Estimates, from a fitted model

# ML-estimated direct bandgap [eV]; ML-estimated Debye temperature [K]; ML-estimated energy gap [eV]
CsTi0.08Ge0.92B3O7 5.6, 427, 4.61
gallium lanthanum nitride (Ga0.8La0.2N) 3.5, 503, 3.05
Ge0.8Si0.2O2 6.0, 422, 5.52
Si0.8In0.2S 2.6, 271, 2.09
GeP10Ru6 1.0, 555, 0.77
lithium thallium indium telluride (Li0.01Tl0.99InTe2.04) 0.9, 137, 0.72
BaYInS4 3.2, 261, 2.87
cubic Na2AgBiBr5.52I0.48 [Fm-3m] 2.7, 135, 2.23
Si4Bi4Os 0.58, 210, 0.37
barium niobium sulfide (Ba3Nb2S8) 1.9, 239, 1.96
dysprosium selenide (Dy2Se3) 1.5, 235, 1.82
molybdenum cesium selenide (MoCs0.005Se1.995) 1.5, 250, 1.41
cadmium copper oxide (Cd0.92Cu0.08O) 1.7, 318, 2.28
Cs2TeO2Cl4 3.9, 121, 3.12
SbSCl 2.4, 186, 2.27
Nd2C3N6 4.1, 377, 3.68
AgN3O8 3.0, 208, 2.89
PdSi3P3 1.6, 482, 1.49
FeAgN2O5 2.5, 248, 2.48
monoclinic nickel chromium tungsten oxide (Ni0.98Cr0.02WO4) [P2/c] 2.9, 434, 2.87
thallium indium tin sulfide (TlIn7Sn6S17) 2.0, 217, 1.63
chromium copper sulfide (Cr5CuS8) 1.1, 376, 0.97
barium lithium thulium sulfide (BaLiTmS3) 3.3, 287, 3.31
CsSrAsS4 3.1, 184, 2.87
EuSe3 0.9, 191, 0.83
Co(CN)3 4.4, 298, 4.42
cesium strontium dysprosium selenide (CsSrDySe3) 3.2, 198, 2.96
Ge0.2Sn0.8S [Pnma] 1.3, 227, 1.26
Ge6Te10Pb 0.75, 156, 0.62
sodium zirconium oxide (Na2ZrO3) 5.6, 528, 5.58
SbBr 1.3, 134, 1.12
strontium calcium germanide (SrCa3Ge2) 1.0, 291, 1.10